Estimated by a model fitted to DFT

1. cubic GaN (100) covered by CaS (100): ML-r2SCAN+rVV10 interfacial work of separation 1.11 J/m²
2. MgTiO₃ (011̄2) covered by rhombohedral LaAlO₃ (101̄4): ML-r2SCAN+rVV10 interfacial work of separation 1.4 J/m²
3. P42/m PdS(101) on F-43m AgI(110): ML-r2SCAN+rVV10 interfacial work of separation 1.03 J/m²
4. P63/mmc Ru(0001) on P4/mmm NbIr(100): ML-r2SCAN+rVV10 interfacial work of separation 4.83 J/m²
5. I41/amd Mo2N(101) on Fm-3m NaCl(100): ML-r2SCAN+rVV10 (remark: this method failed a lab check: work of separation) interfacial work of separation 0.79 J/m²
6. AlN (101̄0) covered by YNi₂ (100): ML-r2SCAN+rVV10 (remark: this method failed a lab check: work of separation) interfacial work of separation 2.75 J/m²
7. Bi₂Se₃ (0001) covered by Cs (111): ML-r2SCAN+rVV10 (remark: this method failed a lab check: work of separation) interfacial work of separation 0.72 J/m²
8. In₂O₃ (110) covered by Co₂MnSn (110): ML-r2SCAN+rVV10 (remark: this method failed a lab check: work of separation) interfacial work of separation 1.97 J/m²